Ca23BiV4O32 (Amm2) by ML-HSE06 -> formation energy -2.9 eV/atom
FeO<sub>6</sub>Sr<sub>2</sub>Ta (I4/m) by ML-r2SCAN -> low-frequency dielectric constant 40